A fitted model's guesses.

We ran ML-HSE on ZnMnSSe (F-43m, No. 216) and found that its ε∞ is 5.50.